We used a machine-learned model to estimate what the named method would give for every value below; these are not calculations or measurements. Some random noise has been added.

The relaxed work of separation (cost per unit area of detaching the film, with the impurity on the more favourable face) that ML-predicted r2SCAN assigns to the TiN(001)/Mo-ended A15-type Mo3Si(110) interface after the addition of B at 1/4 monolayer coverage (remark: not checked against measurements) is 1.71 J/m2.
Question: For a defect pair in germanium with the Cr interstitial next to one Hf atom in an interstitial position, what is the neutral binding energy (referenced to the two isolated neutral defects, positive if pairing is favoured) in ML-predicted HSE06? Answer: about 1.6 eV.
ML-predicted HSE06 stepwise interstitial binding energy for Ge (Fd-3m) containing one N atom in an interstitial position attached to a vacancy whose nearest neighbours include three Ga (remark: all defects neutral): 4.7 eV.
Our ML-predicted HSE06 estimate of the defect binding energy (pair and separate parts all uncharged, positive means bound) for the nearest-neighbour pair of the Nb_Te substitutional defect and the In-on-Te substitution in monolayer MoTe2 is about 0.7 eV.
Q: What is the ML-predicted HSE06 defect-pair binding energy for one Ag atom in an interstitial position as a nearest neighbour of a single In atom replacing Ge in SiGe, ordered as zinc blende (the real alloy is random) (remark: all defects neutral)? A: 1.48 eV.
ML-predicted r2SCAN+rVV10 predicts the work of separation for the Pd(111)/baddeleyite-type ZrO2(-111) junction incorporating 1.1e15 Cl atoms per square centimetre (remark: this method failed a lab check: a work of adhesion's change between two substrates) to be about 0.67 J/m2.
ML-predicted r2SCAN+rVV10 relaxed work of separation (cost per unit area of detaching the film, with the impurity on the more favourable face) for Rh(111) on fluorite-type ThO2(111) with H at a coverage of 1/3 ML trapped beneath the film (remark: this method failed a lab check: a work of adhesion's change between two substrates): about 1.25 J/m².
The ML-predicted HSE06 result for the defect-pair binding energy (all species neutral, positive for attraction) of a pair of adjacent defects in SiO2 (P3221) comprising Ca at a site normally held by Si and the V_Si defect is 3.6 eV.
Modelling Al on the Mo sublattice directly beside Bi on the Se sublattice in monolayer MoSe2 with ML-predicted HSE06, one finds that the binding energy (drop in energy from two distant neutral defects to one neutral pair) is 1.1 eV.
For the Sn(100)/zircon-type ZrSiO4(100) interface after the addition of 3.8 atoms of S per square nanometre (remark: not checked against measurements), the relaxed film-substrate work of separation expected from ML-predicted r2SCAN is 0.37 J/m².
Going by ML-predicted r2SCAN, the relaxed separation energy per unit area for the Rh(111)-on-β-gallia-type Ga2O3(010) interface carrying a sheet density of 2.2e14 O atoms per cm² (remark: not checked against measurements) should be about 1.0 J/m².
The ML-predicted r2SCAN interface segregation energy (referenced to the dopant inside the semiconductor, negative if the best interface site attracts it) for Te at a site normally held by Ge in the interfacial region of BaSi/Ge(111) (remark: an idealized interface) is -3.7 eV.
The ML-predicted r2SCAN data give the best-site segregation energy (interface minus semiconductor interior) for substitutional Be placed at the amorphous Al2Hf2O7-on-Si(001) interface (remark: an idealized interface; a learned potential made the glass) as -1.75 eV.
When O substituting for C with Ni occupying one Si site as its nearest neighbour in 4H-SiC is treated with ML-predicted HSE06, the binding energy (separated minus paired, all defects neutral) is 3.9 eV.
According to ML-predicted HSE06, the pairing energy (isolated neutral defects minus neutral pair, positive if bound) for vanadium substituting for B paired with the Cd-on-B substitution at nearest-neighbour distance in zinc-blende BAs equals about 2.1 eV.
For a single C atom replacing O in the first coordination shell of Bi substituting for O in CeO2 (Fm-3m), the binding energy (cost of moving the two defects far apart, all species neutral) at the ML-predicted HSE06 level of theory is 1.4 eV.
